compound & space group & method & hole mass [m_e] \\
\hline
Rb$_2$KEuBr$_6$ & Fm-3m & ML-r²SCAN+rVV10 & 3.22 \\